Estimated by a model fitted to DFT

Compound	Functional	Remark	Work of separation [J/m²]
Al (100) (Fm3̄m) deposited on Sc₂Te₃ (001) (Fddd)	surrogate r2SCAN+rVV10	this method failed a lab check: work of separation	0.63
Sb₂S₃ (100) (Pnma) deposited on GaN (110) (F4̄3m)	surrogate r2SCAN+rVV10	-	0.63